Surrogate-model predictions

## cubic lanthanum antimonide (100)/titanium disilicide (010) (Cmcm)
ML-r²SCAN+rVV10 results
work of separation: 1.7 J m-2